Surrogate-model predictions for materials that may not exist (not calculations):

We ran ML-HSE on MgSc2HfS6 (R3) and found that its estimated bandgap energy is 2.71 eV.
We ran ML-HSE on LaCuPO (P4/nmm) and found that its estimated bandgap energy is 0.00 eV.
When Na3Bi2LaSe6 (C2/m) is calculated with ML-HSE, the estimated bandgap energy is 2.54 eV.
We ran ML-HSE on Ag2Se3 (C2/c) and found that its estimated bandgap energy is 0.08 eV.
When K11Bi5O11 (Cm) is calculated with ML-HSE, the estimated bandgap energy is 1.24 eV.
We ran ML-HSE on V14H12P2O8 (P-1) and found that its estimated bandgap energy is 0.68 eV.
We ran ML-HSE on Ba2MnBi2 (P21/c) and found that its estimated bandgap energy is 1.18 eV.
We ran ML-HSE on Rb4AcScSe6 (P21/m) and found that its estimated bandgap energy is 2.07 eV.